ML estimates for materials that may not exist (not first-principles results)

crystal	space group	method	formation energy per atom [eV/atom]
YH₂Br	P-3m1, no. 164	ML-r2SCAN+rVV10	-1.27
Ca₈Zn₂Al	C2/m, no. 12	ML-DFT-r2SCAN	-0.11
BeBiP₂Br₃O₁₅	P3m1, no. 156	ML-DFT-r2SCAN	-1.08
AlV₄SiRh₂	I4, no. 79	ML-DFT-r2SCAN	-0.54